Wherever a method is named below, the value is a machine-learned estimate of what it would give, not a calculation or measurement. Some random noise has been added.

Density functional theory with ML-estimated r2SCAN puts the bulk-to-interface segregation energy for an interstitial Ag atom at the interface that Si(111) forms with CoSi2 (remark: an idealized interface) at -0.7 eV.
For the Na_i–Bi_O center in cubic Sc2O3 (Ia-3), ML-estimated HSE06 gives the pairing energy (positive means attraction) for neutral pair from neutral constituents as 2.36 eV.
We consider Ir(111) bonded to Na2O(111) with 7.7e14 atoms/cm² of Ti in between (remark: not checked against measurements), for which the ML-estimated r2SCAN impurity-modified work of separation is about 1.58 J m⁻².
Entry for the Pd(111)/MgAl2O4(001) interface with 1.3e15 C atoms per square centimetre (remark: this method failed a lab check: a work of adhesion's change between two substrates): ML-estimated r²SCAN+rVV10 relaxed separation work = 0.4 J m⁻².
Note that the ML-estimated r²SCAN+rVV10 impurity-modified work of separation for the interface between Sn(100) and Pd2Si(11-21) containing 1.1e15 atoms/cm² of N (remark: this method has passed no lab check, and failed one on pairs that react) is 0.91 J m⁻².
The ML-estimated r²SCAN+rVV10 prediction for the relaxed work of adhesion of an overlayer of Rh(111) on OsO2(101) with C impurities at 1.0e15 cm⁻² at the buried interface (remark: this method has passed no lab check, and failed one on pairs that react) is 2.42 J m⁻².
